BeZn7Se8 in Pm, Zn migration by the interstitial mechanism, charge: 2, path: the easiest | ML-r2SCAN on a learned potential's paths | migration barrier 0.48 eV
lanthanum oxide (La2O3) in Ia-3, vacancy-mediated lanthanum self-diffusion, ion charge: 3, path: the easiest | ML-HSE06 on a learned potential's paths | migration barrier 2.11 eV